ML-r²SCAN gives Al₄In₄SbAsS₉ (I4̄) an electronic permittivity of 6.5.
ML-r²SCAN and HSE06 gives AgMg31O32 (P4/mmm) an electronic permittivity of 3.1.
ML-r²SCAN predicts that Li₃InSb₂Te₂Se₄ (C2/m) has an electronic permittivity of 12.
ML-r²SCAN gives Ca3Ir2O9 (Cmmm) an electronic permittivity by r2SCAN of 7.3.
ML-HSE predicts that Ge₃RuS₈ (Immm) has an electronic permittivity of 7.6.
ML-r²SCAN and r²SCAN+rVV10 predicts that ZnMgTe₂ (Pmn2₁) has an electronic permittivity of 6.2.
ML-r²SCAN predicts that TlSrScO4 (P212121) has an electronic permittivity by r2SCAN of 4.8.
ML-r²SCAN predicts that C₆H₆Li₂O₆ (C2/m) has an electronic permittivity by r2SCAN of 2.7.
ML-r²SCAN gives WAcPSe₂ (Pca2₁) an electronic permittivity by r2SCAN of 13.
ML-r²SCAN predicts that Cu₃PSe₂S₂ (Pc) has an electronic permittivity by r2SCAN of 10.
ML-HSE gives NiMnCl₆ (R3̄) an electronic permittivity of 5.1.
ML-r²SCAN and r²SCAN+rVV10 gives CuBi6PtRhS13 (Cmm2) an electronic permittivity of 14.
ML-r²SCAN predicts that Ti₃Sn₇O₂₀ (Cmmm) has an electronic permittivity of 4.8.
ML-r²SCAN gives CdSbS₂F (Pnma) an electronic permittivity of 7.2.
ML-HSE06, on the structure from r²SCAN+U predicts that MgFeCr₄O₈ (F4̄3m) has an electronic permittivity of 4.4.
ML-r²SCAN gives K₆Ir₂O₉ (Cmcm) an electronic permittivity of 4.0.